Surrogate-model predictions

At the ML-estimated HSE06 level, Ca on Hf's site next to interstitial Be in baddeleyite-type HfO2 shows a stabilization energy of the pair in Ca_Hf(0) + Be_i(+2) → Ca_Hf–Be_i(+2) of 0.34 eV.